* BaFe2V2O8 (P-3): ML-r2SCAN meta-GGA ion-clamped dielectric constant 4.19
* Sc6Hf2Zr (0 0 1) (Amm2, no. 38): ML-DFT (PBEsol) surface energy γ 1.47 J/m²
* ZnIn2Ga2As4Te (P1, no. 1): ML-HSE06 hybrid DFT estimated band gap Eg 1.02 eV
* β-Al1.5In0.5O3/β-Al0.75Ga1.25O3 on β-Al0.75In0.5Ga0.75O3(−201): an ML model of a dielectric-dependent hybrid + SOC (remark: this method failed a lab check) valence band offset Ev(β-Al1.5In0.5O3) − Ev(β-Al0.75Ga1.25O3) -0.07 eV
* Mg3IO6 (R-3, no. 148): ML-r2SCAN and HSE06 ion-clamped dielectric constant 3.31
* Rb2BaCaBr6 (P2_1/c, no. 14), barium monovacancy (V_Ba), at the defect's most favorable μ limit: ML-r2SCAN+rVV10 with HSE06 band edges (remark: further charges may be stable) formation energy (EF = Eg/2) 0.46 eV
* BaBi3Ge3P5O24 (P3, no. 143): ML-HSE06 hybrid DFT estimated band gap Eg 5.19 eV
* W2BeSb3 (0 0 1) (P-4m2, no. 115): ML-RPBE E_ads of CO (RPBE) -0.51 eV
* NiSi/GaN(000-1) stack: ML-r2SCAN meta-GGA interfacial energy per unit area (γ_int) 1.35 J/m²
* GeZr3O9 (C2/c): ML-r2SCANh estimated band gap Eg 4.49 eV
* Ca6In14Ga8B3Pt18 (1 0 0) (I4/m, no. 87): ML-DFT (PBEsol) work function Φ 3.95 eV
* Hf3Te (2 2 1) (Pm-3n, no. 223): ML-DFT-LDA surface energy γ 1.54 J/m²
* Hf3Rh5/Si(001) stack: ML-r2SCAN with HSE06 band edges (remark: this method failed a lab check) n-SBH 0.55 eV
* a-S0.65Sb0.18Te0.17: ML-r2SCAN+D3 (remark: a learned potential made the glass) formation energy -0.04 eV/atom
* FeSi2WF11 (P-1, no. 2), T = 300 K: ML-r2SCAN+U lattice thermal conductivity κl in the absence of isotopic disorder 1.59 W/m·K
* Ba2FeGe2O7 (P-421m), (100) surface, from the bulk band edges: ML-r2SCAN+U ionization energy 4.17 eV
* AlAs1−xPx (x = 0.4375)/Si1−xGex (x = 0.65625) heterostructure, coherently strained to (110)-oriented GaAs0.1875P0.8125: ML-HSE06 + SOC (remark: this method failed a lab check) valence band offset Ev(AlAs0.5625P0.4375) − Ev(Si0.34375Ge0.65625) -1.19 eV
* Mg2Zn3Ga9Ni10 (P2/m, no. 10): ML-r2SCAN meta-GGA estimated band gap Eg 0.00 eV
* chalcopyrite CaGeN2(001) deposited on rhombohedral NaLuS2(10-14): ML-r2SCAN+rVV10 with HSE06 band edges valence band offset Ev(CaGeN2) − Ev(NaLuS2) 0.17 eV
* SrMnGe4Pd5 (C222): ML-r2SCAN meta-GGA average linear thermal expansion coefficient at room temperature 15.1 10⁻⁶/K
* Co4NiBi12P4Ru3 (P2/m, no. 10): ML-r2SCAN meta-GGA bulk elastic modulus 94 GPa
* 4H-SiC/Sr0.8Ti0.2O1.2 interface: ML-r2SCAN with hybrid band edges (remark: a learned potential made the glass; this method failed a lab check) CBO (barrier for electrons) -0.26 eV
* Sr5O3 (I4/mmm, no. 139): ML-r2SCAN, quasi-harmonic to first order mean linear thermal expansion coefficient at room temperature from r2SCAN 15.7 10⁻⁶/K
* crystalline Os3Nb on amorphous ZrO2 with 7 O/nm² between them: ML-r2SCAN meta-GGA (remark: a learned potential made the glass) work of separation W_sep without relaxation 2.85 J/m²